# Approximate values from a learned model for materials that may not exist

Within ML-r2SCAN+rVV10, Ga$_{24}$Te$_{3}$As$_{8}$S$_{21}$ (space group #186) (absolute temperature 300 K) is found to have a median mean free path of heat carriers of 117 nm.